Hf₂As₄GaAl₃ [C2/m] by ML-r²SCAN → ρλ along the worst axis 101 ×10⁻¹⁶ Ω m²